Output of a DFT surrogate

Q: What does ML-r²SCAN give for TlYO3 in Ibca?
A: The hole mass is 2.76 m_e.

Task: estimate the ML-r²SCAN result for Sr2H2IrF10 in P-1.
Answer: formation energy -2.74 eV per atom

Task: estimate the ML-r²SCAN result for Ba3AlNb2O9 in P4/mbm.
Answer: plasma frequency 2.30 eV

Task: estimate the ML-r²SCAN result for Cs2PO3F in Pnma.
Answer: shear modulus 9.3 GPa

Q: What does ML-HSE06 + spin-orbit coupling give for the InAs/InAs<sub>0.75</sub>P<sub>0.25</sub> interface, coherently strained to (001)-oriented GaSb (remark: this method failed a lab check)?
A: The electron barrier from the first layer into the second is 0.12 eV.

Q: What does ML-r²SCAN give for amorphous Si75Sc12La9Mg4 oxide (remark: a learned potential made the glass)?
A: The formation energy is -3.07 eV/atom.

Task: estimate the ML-r²SCAN result for CdBeSe<sub>2</sub> in P-62m, #189.
Answer: electronic permittivity 6.16

Task: estimate the ML-r²SCAN result for amorphous As49Te29Al22 oxide (remark: a learned potential made the glass).
Answer: static dielectric constant 10.8

Q: What does ML-r2SCAN+rVV10 give for the (001) surface of CeTiF7 in P21?
A: The ionization potential is 5.89 eV.

Q: What does an ML model of the study of a defect (r2SCAN, against HSE06's band edges) give for Co incorporated on the Al sublattice (CoAl) in YAl<sub>3</sub>N<sub>4</sub> in Cm, #8 (remark: further charges may be stable)?
A: The defect's formation energy in mid-gap, under the growth that favours it is 1.51 eV.

Q: What does ML-r2SCAN+rVV10 with HSE06 band edges give for a cubic Sc<sub>3</sub>InN(111)/cubic BaZrO<sub>3</sub>(110) Schottky contact, coincidence cell 2 (remark: this method failed a lab check)?
A: The electron barrier is 0.22 eV.

Task: estimate the ML-r²SCAN result for an AlRu/amorphous SiO<sub>2</sub> gate stack (remark: a learned potential made the glass).
Answer: unrelaxed work of separation 0.94 J/m²

Q: What does ML-r2SCAN+rVV10 give for CaHgTe<sub>2</sub> in R3m, #160?
A: The mean electron effective mass is 0.117 electron masses.

Q: What does ML-GGA-PBEsol give for the (120) surface of Na2MgGeO4 in I-4?
A: The surface energy is 0.97 J/m².

Q: What does ML-r2SCAN+U give for Fe<sub>2</sub>GeSe<sub>4</sub> in I4<sub>1</sub>/a, #88?
A: The bulk modulus is 44.4 GPa.

Task: estimate the ML-r²SCAN result for a neutral vacant B site (Va<sub>B</sub>) in V<sub>2</sub>CdB in P6<sub>3</sub>/mmc, #194 (B-rich).
Answer: formation energy 2.94 eV